Estimates, from a fitted model

For each compound: ML-estimated band-gap energy [electron volts]; ML-estimated thermal conductivity λ [W/mK]; ML-estimated optical dielectric constant; ML-estimated elastic modulus [GPa]
RbHo2CuSe4 is 1.7 1.28 6.1 67
SmErBr6 is 4.4 0.65 3.64 26
CuGeIrS4 is 1.1 2.97 10.5 110
InO6TaBa0.75Sr1.25 is 4.1 2.84 4.14 200
Ga6AsP5 is 2.1 25.2 9.3 130
Pr3MnZn3P3O5 is 1.1 2.23 7.5 130
CsErMgS3 is 3.7 1.34 4.24 52
Rb3Nb2SbS11 is 2.0 0.81 5.0 27